Surrogate-model predictions

TmTl(110) on top of CaNb2O6(100)
functional: estimated r2SCAN+rVV10
remark: this method failed a lab check: work of separation
work of separation per unit area: 1.6 J m⁻²

NbGa3(101) on top of Cr2AlC(0001)
functional: estimated r2SCAN+rVV10
work of separation per unit area: 4.3 J m⁻²